Machine-learning estimates for materials that may not exist (not first-principles results):

We ran ML-r2SCAN+rVV10 with HSE06 band edges on hexagonal WS2(0001) deposited on hexagonal Ba4Ta2O9(10-10) and found that its valence band offset ΔE_v (positive if lower in Ba4Ta2O9) is -0.06 eV. We ran ML-r2SCAN+rVV10 with HSE06 band edges on P-3m1 CaCd2P2(10-11) on R-3 Te4O9(0001) and found that its valence band offset ΔE_v (positive if lower in Te4O9) is 3.14 eV.